Compound	Method	Density ρ [g/cm³]
glassy Si31.7Ti2.9Mg2.2O46.8N16.4	an ML model of a learned potential	2.57